Surrogate-model predictions

Q: What does ML-estimated HSE give for a germanium–manganese defect pair (GeTi–MnSr) in tetragonal STO (I4/mcm) (remark: shallow levels aren't counted)?
A: The (2+/+) level's depth below the conduction band minimum is 2.65 eV.

Task: estimate the estimated HSE result for Se on O's site next to Y on Hf's site in HfO2 (Pca21) (remark: shallow levels aren't counted).
Answer: (2-/3-) level relative to the valence band maximum 5.89 eV

Q: What does ML-HSE give for Fe on Si's site next to interstitial K in beta-Si3N4 (P63/m)?
A: The E_b (energy cost of separating the pair) for (Fe_{Si}–K_{i}) (q = -3) formed from Fe_{Si} (q = -2) + K_{i} (q = -1) is 0.14 eV.

Q: What does surrogate r²SCAN give for interstitial palladium (Pd_{i}) diffusion in garnet YAG (Ia-3d) (2+ charge state)?
A: The migration barrier is 0.9 eV.

Q: What does surrogate HSE give for a manganese–oxygen defect pair (MnMo–OS) in 2H-molybdenum disulphide?
A: The E_b (energy cost of separating the pair) for (Mn_{Mo}–O_{S}) (q = 0) formed from Mn_{Mo} (q = 0) + O_{S} (q = 0) is 0.09 eV.

Task: estimate the ML-r²SCAN result for interstitial titanium (Ti_{i}) diffusion in bixbyite indium(III) oxide (Ia-3) (2+ charge state).
Answer: migration barrier 1.51 eV

Q: What does surrogate HSE give for an oxygen–cobalt defect pair (O_{S}–Co_{i}) in tungstenite (tungsten disulfide) (P6_3/mmc)?
A: The E_b (energy cost of separating the pair) for (O_{S}–Co_{i}) (q = 0) formed from O_{S} (q = 0) + Co_{i} (q = 0) is 0.11 eV.

Task: estimate the surrogate HSE result for an antimony–tantalum defect pair (SbLa–TaAl) in rhombohedral perovskite LAO.
Answer: E_b (energy cost of separating the pair) for E_F at the VBM -0.22 eV